A fitted model's guesses for real and hypothetical materials.

Q: What does ML-r2SCAN give for HfNi2Si2 on GaN(000-1)?
A: The interfacial energy is 0.40 J m-2.

Q: What does ML-r2SCAN with HSE06's shift give for amorphous Ir84Si16 oxide (remark: a learned potential made the glass; this method failed a lab check)?
A: The predicted Tauc-plot optical bandgap is 3.71 eV.

Task: estimate the ML-r2SCAN result for Lu₂Cu₂Ag (space group P4/mbm, #127).
Answer: formation enthalpy -0.27 eV atom⁻¹

Q: What does ML-r2SCAN give for amorphous H₅Si₆₁Y₃₄ (density 2.501 g/cm³) (remark: a learned potential made the glass)?
A: The ε_s is 17.9.

Task: estimate the ML-r2SCAN+rVV10 with HSE06 band edges result for single-layer HfSe₂/Cu(110) (remark: this method failed a lab check).
Answer: E_c − E_F at the interface 0.18 eV

Task: estimate the ML-r2SCAN result for Ti₂Pd₈Sb (space group C2/m, #12).
Answer: plasma energy ħω_p 2.71 eV

Q: What does ML-r2SCAN+rVV10 with HSE06 band edges give for the NbAs(001) [I4₁md]/Sb₂AsS₂(201̄) [C2/m] interface (remark: this method failed a lab check)?
A: The E_c − E_F at the interface is 0.37 eV.

Q: What does ML-r2SCAN give for ScFe₂SbPtO₈ (space group C2/m, #12)?
A: The static k value is 17.0.

Q: What does ML-r2SCAN on a learned potential's paths give for Rh vacancy diffusion in Zr₂RuRh (space group P4/mmm, #123) (path: the easiest)?
A: The migration barrier is 1.74 eV.

Q: What does ML-r2SCAN+U and HSE06 give for C6H8ClN3O5 (space group P4/n)?
A: The static k value is 4.38.

Q: What does ML-r2SCAN+rVV10 with HSE06 band edges give for substitutional Cr on the Al site in ordered AgAlTe₁.₅S₀.₅ (space group C2, #5) (Δμ at the growth limit of lowest defect ΔH_f) (remark: further charges may be stable)?
A: The defect formation energy E^f for a mid-gap Fermi level is 1.17 eV.

Q: What does ML-r2SCAN+rVV10 with HSE06 band edges give for single-layer ZrSe₂/W(110) (remark: this method failed a lab check)?
A: The E_c − E_F at the interface is 0.37 eV.

Task: estimate the ML-r2SCAN result for Y₃Zr₄Sc₃Sn₄Sb₂ (space group P3m1, #156).
Answer: bulk modulus B_0 84 GPa

Task: estimate the ML-r2SCAN+rVV10 with HSE06 band edges result for the Ca₄Al₆O₁₃(100) [I4̄3m]/Lu₂O₃(110) [Ia3̄] heterojunction.
Answer: hole barrier from Ca₄Al₆O₁₃ into Lu₂O₃ -0.80 eV

Q: What does ML-r2SCAN give for the (111) surface of Zr3ZnGa3 (space group Cmcm)?
A: The WF is 4.10 eV.

Q: What does ML-HSE06 + SOC give for the In₀.₂₅Ga₀.₇₅As₀.₁₈₇₅Sb₀.₈₁₂₅/In₀.₀₆₂₅Ga₀.₉₃₇₅As₀.₀₆₂₅Sb₀.₉₃₇₅ interface on In₀.₁₂₅Al₀.₈₇₅Sb(001) (remark: this method failed a lab check)?
A: The hole barrier from In₀.₂₅Ga₀.₇₅As₀.₁₈₇₅Sb₀.₈₁₂₅ into In₀.₀₆₂₅Ga₀.₉₃₇₅As₀.₀₆₂₅Sb₀.₉₃₇₅ is -0.05 eV.

Task: estimate the ML-DD-RSH-CAM result for a Se monovacancy in Sr₄As₂Se (space group I4̄2d, #122) (remark: further charges may be stable).
Answer: (0/+1) level relative to the valence band maximum 1.57 eV

Q: What does ML-r2SCAN+rVV10 with HSE06 band edges give for the NiAl(110) [Pm3̄m]/AlF₃(0001) [R3̄c] interface (remark: this method failed a lab check)?
A: The E_c − E_F at the interface is 3.41 eV.

Q: What does ML-r2SCAN give for CrSi₆Tc₈Pt (space group P4/mbm, #127)?
A: The formation enthalpy is -0.42 eV atom⁻¹.

Q: What does ML-r2SCAN with HSE06 band edges give for a native O interstitial in Zn₃WO₆ (space group Pa3̄, #205) (Δμ at the growth limit of lowest defect ΔH_f) (remark: further charges may be stable)?
A: The defect formation energy E^f for a mid-gap Fermi level is 2.82 eV.

Q: What does ML-r2SCAN give for amorphous Ge₃₅P₉Se₂₅Te₃₁ (remark: a learned potential made the glass)?
A: The ε_s is 19.0.

Q: What does ML-r2SCAN+rVV10 give for an Al(111) [Fm3̄m]/PbTiO₃(100) [P4mm] stack (remark: this method failed a lab check)?
A: The work per unit area to separate the interface into two free surfaces is 1.31 J m-2.

Task: estimate the ML-r2SCAN+rVV10 result for a ThOSe(001) [P4/nmm]/Te(101̄0) [P3₁21] stack (remark: this method failed a lab check).
Answer: work per unit area to separate the interface into two free surfaces 0.28 J m-2

Q: What does an ML model of a dielectric-dependent hybrid + SOC give for β-Al0.75In0.25GaO3/β-Al1.5Ga0.5O3 on β-Ga2O3(010) (remark: this method failed a lab check)?
A: The electron barrier from β-Al₀.₇₅In₀.₂₅GaO₃ into β-Al₁.₅Ga₀.₅O₃ is 0.95 eV.